Estimates, from a fitted model

For each compound: ML-estimated Debye temperature θ_D [K]; ML-estimated isotropic shear modulus [GPa]
Gd2MoC3O12 [P-1, no. 2] is 370, 32.8
Mn0.98Ta0.02 is 422, 77
TbCr6P6 [P6/mmm, no. 191] is 528, 93
TiCr6Pb6 is 222, 35.0
Co2W is 438, 126
AlH2C4S3 [P2_1/c, no. 14] is 223, 6.1
YIrP is 285, 69
Ta3Ir [Pm-3n, no. 223] is 330, 126
SrSbPt is 210, 28.9
TlPdAu4 is 170, 28.8
HoErN2 is 477, 129
SrRhGe3 is 271, 35.0
La21Fe8Bi7N12 is 225, 32.5
Na2Co is 198, 6.8
Al0.8Co1.2 is 528, 87
Mg2CeCu2 is 230, 20.2
Au3Bi4Dy3 is 188, 36.2
Mn1.04Pt2.96 is 278, 89
LiAl0.99Ga0.01Ge is 485, 53
Ni2SbAg3O6 is 311, 40.4
Co0.2375Fe0.0125SiTe2 is 195, 16.3
Rb3InS3 is 171, 8.8
ScSn3 is 210, 18.0
Ni2CuPd2 is 336, 58